Learned estimates of DFT results for known or invented materials (not simulated directly)

crystal & symmetry & system & theory & remark & result \\
\hline
cesium potassium fluoride Cs$_{5}$KF$_{6}$ & #12 & vacant potassium site (Va$_{\mathrm{K}}$) & ML-HSE06 hybrid DFT & further charges may be stable & ε(0/-) − E$_{v}$ 1.02 eV \\
melt-quenched amorphous Si$_{18}$Ge$_{3}$S$_{56}$Se$_{23}$ & - & - & ML-r²SCAN+D3 & a learned potential made the glass & formation energy -0.30 eV atom⁻¹ \\
junction between potassium tantalate and strontium stannate, pseudomorphic on LaScO$_{3}$(001) & - & - & an ML model of a dielectric-dependent hybrid + spin-orbit coupling & this method failed a lab check & valence band offset ΔE$_{v}$ (positive if lower in SrSnO$_{3}$) 0.53 eV \\
zinc metal & #139 & Ge in dilute solid solution & ML-r2SCAN meta-GGA & - & impurity solution energy relative to its pure element 0.65 eV \\
Pd2Ge on AlP(001) & - & - & ML-r²SCAN with HSE06 band edges & this method failed a lab check & φ$_{Bn}$ 0.83 eV \\
cesium chromium sulfide Cs$_{5}$Cr$_{2}$S$_{6}$ & #1 & - & ML-r²SCAN+rVV10 & - & formation energy from the elements -1.23 eV atom⁻¹ \\
niobium carbide Nb$_{6}$C & #12 & - & ML-DFT (PBEsol) & - & formation energy from the elements -0.19 eV atom⁻¹ \\
Fr3CuMoF11 & P4mm & - & ML-r²SCAN+U & - & bulk modulus K 22.4 GPa \\
NbNi$_{8}$AsAu$_{16}$ & #215 & - & ML-r²SCAN+rVV10, from the Fermi surface & - & mean intraband plasma frequency 3.10 eV \\
Nb2Ge3 & C2/m & - & ML-r²SCAN+rVV10 & - & formation energy from the elements -0.31 eV atom⁻¹ \\
lead hafnium fluoride PbHfF$_{6}$ & #67 & (001) slab, from the bulk band edges & ML-r2SCAN meta-GGA & - & E$_{vac}$ − E$_{VBM}$ 7.33 eV \\
melt-quenched amorphous Ge$_{22}$Sb$_{13}$Se$_{65}$ & - & - & ML-r²SCAN+D3 & a learned potential made the glass & formation energy -0.19 eV atom⁻¹ \\
sodium hexafluorobismuthate & #148 & (0001) slab, from the bulk band edges & ML-r2SCAN meta-GGA & - & E$_{vac}$ − E$_{VBM}$ 10.95 eV \\
intermetallic Y$_{4}$Ir$_{3}$Ag & #166 & - & ML-r2SCAN meta-GGA & - & bulk modulus K 120 GPa \\
P6$_{3}$/mmc cadmium(0001)/P2$_{1}$2$_{1}$2$_{1}$ silver metagermanate (001) stack & - & - & ML-r²SCAN+rVV10 & this method failed a lab check & interfacial work of separation 1.59 J/m^2 \\
strontium neptunium sulfide Sr$_{2}$NpS$_{4}$ & #55 & - & ML-r²SCAN+rVV10 & - & electron effective mass 7.7 m0 \\